Surrogate-model predictions

## tetragonal Zr3Te(110)/orthorhombic LaScO3(001) interface
ML-predicted r²SCAN+rVV10 results
remark: this method failed a lab check: work of separation
work of separation: 2.1 J/m²

## film of Cu(111) on NbB(111)
ML-predicted r²SCAN+rVV10 results
remark: this method has passed no lab check, and failed one on pairs that react
work of separation: 3.5 J/m²

## P213 CoSi(100) on P4/mbm KAlF4(001)
ML-predicted r²SCAN+rVV10 results
remark: this method failed a lab check: work of separation
work of separation: 0.2 J/m²

## hexagonal Tc(10-10)/hexagonal AlB2(0001) interface
ML-predicted r²SCAN+rVV10 results
work of separation: 4.5 J/m²

## tetragonal YSi2(001)/trigonal La2O2Se(01-11) interface
ML-predicted r²SCAN+rVV10 results
remark: this method failed a lab check: work of separation
work of separation: 0.9 J/m²

## film of CoAl(110) on zinc blende-structured SiC(110)
ML-predicted r²SCAN+rVV10 results
remark: this method failed its lab check
work of separation: 3 J/m²

## cubic Au(111)/tetragonal CuInTe2(110) interface
ML-predicted r²SCAN+rVV10 results
remark: this method failed a lab check: work of separation
work of separation: 1.1 J/m²

## orthorhombic Nb2B3(010)/monoclinic Ba3P14(010) interface
ML-predicted r²SCAN+rVV10 results
remark: this method failed a lab check: work of separation
work of separation: 2.5 J/m²

## Fm-3m LaBi(100) on P63mc CdS(10-10)
ML-predicted r²SCAN+rVV10 results
remark: this method failed a lab check: work of separation
work of separation: 0.8 J/m²

## cubic ErMg(110)/cubic Mg2Si(110) interface
ML-predicted r²SCAN+rVV10 results
remark: this method failed a lab check: work of separation
work of separation: 1.9 J/m²

## film of Ru(0001) on C-terminated Ti3AlC(001)
ML-predicted r²SCAN+rVV10 results
remark: this method has passed no lab check, and failed one on pairs that react
work of separation: 4.5 J/m²

## cubic FeRh(110)/tetragonal V3B2(201) interface
ML-predicted r²SCAN+rVV10 results
work of separation: 5 J/m²

## tetragonal NbGa3(112)/cubic Rb2Te(111) interface
ML-predicted r²SCAN+rVV10 results
remark: this method failed a lab check: work of separation
work of separation: 0.4 J/m²

## R-3m Bi2Te2Se(0001) on F-43m ZnS(111)A
ML-predicted r²SCAN+rVV10 results
work of separation: 0.3 J/m²

## film of Ga(010) on LiGaO2(010)
ML-predicted r²SCAN+rVV10 results
remark: this method failed a lab check: a work of adhesion's change between two substrates
work of separation: 1.3 J/m²

## cubic Co(100)/orthorhombic CrB4(101) interface
ML-predicted r²SCAN+rVV10 results
work of separation: 4.3 J/m²